Predictions of a model fitted to DFT for materials that may not exist.

With ML-r2SCAN meta-GGA, we obtain for HfNiPt6 [P4/mmm] a T_lum (film thickness 10 nm) of 15 %.
Calculations on hexagonal Tb₂Al [P6₃/mmc] with ML-r2SCAN meta-GGA yield a T_lum (film thickness 10 nm) of 29 %.